At the ML-r2SCAN with HSE06's shift level, Ge0.52S0.28Te0.2 glass (remark: a learned potential made the glass; this method failed a lab check) shows an estimated Tauc gap of 0.53 eV.

At the ML model of the study of a defect (r2SCAN+rVV10, against HSE06's band edges) level, the Tl_Zn defect in orthorhombic Mg2ZnSeS2 (Cmc2_1) (remark: further charges may be stable) shows a defect's formation energy in mid-gap, under the growth that favours it of 0.88 eV.

At the ML-r2SCAN with HSE06 band edges level, TiB deposited on GaN(000-1) (remark: this method failed a lab check) shows an electron barrier of 0.27 eV.

According to ML-r2SCAN on a learned potential's paths, Ga migration by the interstitial mechanism in ScNiGa (Pnma) (path: the easiest) has a migration barrier of 0.61 eV.

According to ML-r²SCAN, the orthorhombic CuTe3(0 1 0) surface (Cmme) has a work function of 4.81 eV.

At the ML-HSE06+SOC level, the junction between InGaAs (37.5% In) and In0.5625Ga0.4375As0.0625P0.9375 grown on InP(001) (remark: this method failed a lab check) shows a hole barrier from the first layer into the second of 0.29 eV.

According to ML-r2SCAN+rVV10, the triclinic EuGd2Te4(0 1 0) surface (P-1) has a surface energy of 0.57 J/m².

According to ML-r²SCAN, monoclinic Sr2RuSbO6 (P2_1/c) (calculated at 300 K) has an isotopically pure lattice thermal conductivity of 4.2 W/(m K).